hexagonal Sn1 Ti4 [P63/mmc] possesses an ML-estimated formation enthalpy of -0.31 eV/atom. What's the ML-estimated formation enthalpy of Au2 S5? It's 0.08 eV/atom.